Machine-learning estimates for materials that may not exist:

Task: estimate the ML model of the study of adsorption in HSE06 (starting from r²SCAN's structures) result for a (001) slab of Bi7 Ge1 In8 S16 [#6].
Answer: hydrogen adsorption energy calculated with the HSE06 hybrid functional 0.00 eV